* I-4 Ni3P(100) on Fm-3m BaTe(100): ML-r²SCAN+rVV10 (remark: this method failed a lab check) work of separation 1.3 J m-2
* LiPaMoO5 in #15: ML-r²SCAN hole effective mass 2.5 mₑ
* TaRhCu2 in #65: ML-r²SCAN compression modulus 212 GPa
* Au6Cd8In in #148: ML-r²SCAN enthalpy of formation -0.2 eV/atom
* amorphous Si51Ta26Sc13Y10 oxide: ML-r²SCAN (remark: a learned potential made the glass) estimated gap with tail states 4.1 eV
* ScZr2TlC2S2 in #166: ML-r²SCAN enthalpy of formation -1.3 eV/atom
* Pd on 4H-SiC(0001): ML-r²SCAN with HSE06 band edges (remark: this method failed a lab check) Schottky barrier Φn 1.7 eV
* Ba5I4Cl6F40 in C2/c: ML-HSE06 estimated bandgap 4.5 eV
* HfZrAlScOx glass (Hf:Zr:Al:Sc = 60:26:10:4): ML-r²SCAN (remark: a learned potential made the glass) low-frequency dielectric constant 20
* Sn7SbS16 in #71, (011) face: ML-r²SCAN γ_surf 0.2 J m-2
* La3Al2N4 in #71, neutral lanthanum vacancy, La-rich limit: ML-r²SCAN E_form 3.7 eV
* PdSn/4H-SiC(000-1): ML-r²SCAN with HSE06 band edges (remark: this method failed a lab check) Schottky barrier Φn 1.4 eV